Calculated results with some random noise added

Formula & Symmetry & Case & Functional & Remark & Result \\
\hline
BAs & F-43m & Y on B moving with a neighbouring V_B in charge state -3, zinc-blende & approximate HSE06 & In r2SCAN the search met a form with two or more host atoms on other elements' sites, 1.8 eV under the path's top & migration barrier (in all three dimensions) 3.75 eV \\
monoclinic ZrO2 & - & magnesium substituting for zirconium paired with a Ta_Zr substitution & approximate HSE06 & the host may rearrange around Mg_Zr–Ta_Zr(+2); the host may rearrange around Mg_Zr–Ta_Zr(+1) & E(+2/+1) − E_VBM 0.39 eV \\